Crystal & Method & Remark & Young's modulus [GPa] \\
\hline
a-K$_{52}$Se$_{29}$Te$_{19}$ & ML-r²SCAN+rVV10 & a learned potential made the glass & 21.3 \\